Machine-learning estimates, not calculations

Formula, Symmetry, System, Functional, Remark, Result
4H-silicon carbide, No. 186, B(Si)–Mg(Si), ML-HSE, shallow levels aren't counted, trap level Et − Ev (3−/2−) 1.99 eV
α-quartz silica, -, "vacancy-mediated P diffusion on the O sublattice, singly negative", estimated r²SCAN, -, migration barrier 4.74 eV
wurtzite zinc oxide, -, In(Zn)–Sb(Zn), ML-estimated HSE, -, association energy (positive = bound) for neutral pair from neutral constituents -0.39 eV
wurtzite aluminum nitride, -, "diffusion of interstitial Hf, net charge +4", ML-predicted HSE, -, migration barrier 2.01 eV